Machine-learning estimates:

With ML-r2SCAN, we obtain for monoclinic Au5Mg5Sc2 (space group C2/m) a plasma frequency ω_p of 4.07 eV.